* C₉H₁₁ClN₂O in No. 2: ML-r2SCAN+rVV10 effective mass of holes in the c direction 4 m₀
* Ge28H20N2 in P-1: ML-r2SCAN+rVV10 shifted to the HSE06 gap threshold energy for direct absorption of 10 per micrometer 2.0 eV
* Y₆Sc₅Zn₉Pd₂ in No. 15: ML-r2SCAN meta-GGA smallest principal plasma frequency 1.5 eV
* PtRhTi in P-62m: ML-r2SCAN meta-GGA interband imaginary permittivity ε″ at 1.5 eV 30
* C10H8CaN2O2S2 in P21/c: ML-r2SCAN+rVV10 energy of the next conduction band above the lowest one 0.0 eV
* MnCu₄Ga in No. 65: ML-r2SCAN meta-GGA ε_2 at 633 nm 12
* Al8CrFe3Ni3Pt in R3: ML-r2SCAN meta-GGA largest local moment 2.8 μB
* Hf₂ZrPb₂ in No. 127: ML-r2SCAN meta-GGA average interband ε₂ between 800 and 2500 nm 30
* amorphous Si62B30Sc8 oxide: ML-r2SCAN+rVV10 (remark: a learned potential made the glass) mean bond distance 1.60 angstrom
* C₂Ag₂In in No. 15: ML-r2SCAN meta-GGA B/G 2.8
* RaIn₄Se₇ in No. 15: ML-r2SCAN meta-GGA highest longitudinal-optic (LO) polar mode frequency 250 cm^-1
* ZrGa₂Zn₃ in No. 15: ML-r2SCAN meta-GGA lowest plasmon energy ħω_pl 15 eV